Rough figures, taken from calculations and perturbed at random.

The band offset shift (GaP − Si) that approximate HSE06 assigns to substitutional Ge on the Si site at the GaP/Si(001) interface (1.69×10¹⁴ per cm²) is about -0.01 eV.
[approximate r2SCAN] The change in the band offsets of In0.25Ga0.75As relative to GaAs for Sc replacing Ga or In at the interface of In0.25Ga0.75As grown on GaAs(001) (1.56×10¹⁴ per cm²) is about 0.02 eV.
Estimated change in the band offsets of In0.5Al0.5P relative to In0.5Ga0.5P for antimony occupying the phosphorus site at the boundary between the In0.5Al0.5P layer and the underlying In0.5Ga0.5P(001) (1.55×10¹⁴ per cm²) (approximate r2SCAN): about 0.01 eV.
Result for nitrogen occupying the arsenic site at the boundary between the AlAs layer and the underlying GaAs(001) (1.56×10¹⁴ per cm²), approximate HSE06 level, change in the band offsets of AlAs relative to GaAs: 0.02 eV.
As for substitutional N on the Si site at the GaP/Si(001) interface (1.69×10¹⁴ per cm²) (remark: another sort of site lies lower), the band offset shift (GaP − Si) with approximate HSE06 comes out at -0.06 eV.
In the case of Bi replacing As or P at the interface of In0.5Al0.5As grown on InP(001) (1.43×10¹⁴ per cm²), the change in the band offsets of In0.5Al0.5As relative to InP from approximate r2SCAN is 0.0 eV.
Property: change in the band offsets of In0.5Ga0.5As relative to InP; system: Sc replacing Ga or In at the interface of In0.5Ga0.5As grown on InP(001) (0.72×10¹⁴ per cm²); approximate r2SCAN value: 0.00 eV.
The short answer is that the approximate HSE06 change in the band offsets of In0.5Ga0.5As relative to InP for B replacing Ga or In at the interface of In0.5Ga0.5As grown on InP(001) (1.43×10¹⁴ per cm²) is 0.0 eV.
The value we adopt for the approximate HSE06 change in the band offsets of In0.5Ga0.5P relative to GaAs of N replacing As or P at the interface of In0.5Ga0.5P grown on GaAs(001) (1.56×10¹⁴ per cm²) is 0.0 eV.
The approximate r2SCAN change in the band offsets of In0.25Ga0.75As relative to GaAs for B replacing Ga or In at the interface of In0.25Ga0.75As grown on GaAs(001) (0.78×10¹⁴ per cm²) is about 0.01 eV.
For O as an interstitial at the interface of GaAs on Ge(110) (1.46×10¹⁴ per cm²), the band offset shift (GaAs − Ge) at the approximate HSE06 level of theory is 0.06 eV.
What does approximate HSE06 give for the change in the band offsets of In0.25Ga0.75N relative to GaN of Zn replacing Ga or In at the interface of In0.25Ga0.75N grown on GaN(0001) (2.85×10¹⁴ per cm²)? about 0.16 eV.
Q: What is the approximate r2SCAN impurity-induced band-offset change (Ge minus Si) for Sn in place of Ge or Si at the interface of Ge on Si(111) (0.65×10¹⁴ per cm²)? A: -0.01 eV.
With approximate r2SCAN, the change in the band offsets of Al0.25Ga0.75N relative to GaN for antimony occupying the nitrogen site at the boundary between the Al0.25Ga0.75N layer and the underlying GaN(0001) (0.71×10¹⁴ per cm²) is about -0.07 eV.
For a system consisting of Cl as an interstitial at the interface of Al0.25Ga0.75As on GaAs(001) (1.56×10¹⁴ per cm²), the approximate r2SCAN change in the band offsets of Al0.25Ga0.75As relative to GaAs is 0.06 eV.
